Approximate values from a learned model for real and hypothetical materials (not simulated directly).

amorphous Ge34S25Te41 was studied in ML-DFT-r2SCAN (remark: a learned potential made the glass), where its static relative permittivity ε_r equals 17.2.
Within ML-DFT-r2SCAN, amorphous Ta2O5–TeO2–TiO2 (33.3 mol% Ta2O5, 40 mol% TeO2, 26.7 mol% TiO2) (remark: a learned potential made the glass) is found to have a static relative permittivity ε_r of 21.2.
amorphous Y2O3–HfO2 (78.6 mol% Y2O3, 21.4 mol% HfO2) was studied in ML-DFT-r2SCAN (remark: a learned potential made the glass), where its static relative permittivity ε_r equals 18.7.
Within ML-DFT-r2SCAN, amorphous Al2O3–Nb2O5–SiO2 (61.5 mol% Al2O3, 22 mol% Nb2O5, 16.5 mol% SiO2) (remark: a learned potential made the glass) is found to have a static relative permittivity ε_r of 10.9.
amorphous Ni68K17W15 oxide was studied in ML-DFT-r2SCAN (remark: a learned potential made the glass), where its static relative permittivity ε_r equals 10.5.
Within ML-DFT-r2SCAN, amorphous Si54Zn32Zr14 oxynitride with 17% N (remark: a learned potential made the glass) is found to have a static relative permittivity ε_r of 9.2.
amorphous Ge31Sb3Se66 was studied in ML-DFT-r2SCAN (remark: a learned potential made the glass), where its static relative permittivity ε_r equals 9.1.
Within ML-DFT-r2SCAN, amorphous ZrO2–Y2O3–SiO2 (67.8 mol% ZrO2, 11.1 mol% Y2O3, 21.1 mol% SiO2) (remark: a learned potential made the glass) is found to have a static relative permittivity ε_r of 18.3.
amorphous Sr0.47Si0.39Al0.14O1.35N0.07 was studied in ML-DFT-r2SCAN (remark: a learned potential made the glass), where its static relative permittivity ε_r equals 9.6.
Within ML-DFT-r2SCAN, amorphous SnO2–In2O3–ZnO–Al2O3 (59.4 mol% SnO2, 15.2 mol% In2O3, 19.4 mol% ZnO, 6.1 mol% Al2O3) (remark: a learned potential made the glass) is found to have a static relative permittivity ε_r of 14.6.
amorphous Zr7Sb31Se62 (at.%) was studied in ML-DFT-r2SCAN (remark: a learned potential made the glass), where its static relative permittivity ε_r equals 26.7.
amorphous Al72Ti17Sc11 oxide was studied in ML-DFT-r2SCAN (remark: a learned potential made the glass), where its static relative permittivity ε_r equals 12.3.
amorphous Al62Ti31Ni7 oxide was studied in ML-DFT-r2SCAN (remark: a learned potential made the glass), where its static relative permittivity ε_r equals 13.9.
amorphous HfO2–Sc2O3–La2O3 (76.5 mol% HfO2, 11.7 mol% Sc2O3, 11.7 mol% La2O3) was studied in ML-DFT-r2SCAN (remark: a learned potential made the glass), where its static relative permittivity ε_r equals 20.7.
amorphous Ge11As49Se40 (at.%) was studied in ML-DFT-r2SCAN (remark: a learned potential made the glass), where its static relative permittivity ε_r equals 11.5.
amorphous Mg53Ca47 oxide was studied in ML-DFT-r2SCAN (remark: a learned potential made the glass), where its static relative permittivity ε_r equals 12.1.